Datasheet — K₃YI₆
ML-estimated band gap energy ........ 3.59 eV

LaEuAgSe₃ has an ML-estimated indentation hardness that is 2.0 gigapascals.

Here, Sr₃FeS₄Cl has an ML-estimated band gap energy of 1.6 eV.

Pd4Pt3 sample notes — ML-estimated melting point should be 1827 K.